Properties predicted by machine learning for possibly hypothetical materials (not first-principles results).

[ML-r2SCAN] (201) Ga4SiSe4 surface in Pa-3: surface energy = 0.61 J/m2
[ML-r²SCAN+U] (111) ZrScAl2InSiO10 surface in C2/c: surface energy = 1.33 J/m2
[ML-r²SCAN+rVV10] (103) SrY2O2 surface in I4/mmm: surface energy = 0.74 J/m2
[ML-r2SCAN] (001) Mg2Nb2O7 surface in P-1: surface energy = 0.76 J/m2